Machine-learning estimates, not calculations

## hexagonal La2O3, Zr on the La sublattice in the first coordination shell of Sb at a site normally held by La
estimated HSE06 results
remark: shallow levels aren't counted
distance of the -1/-3 level below the conduction band: 0.46 eV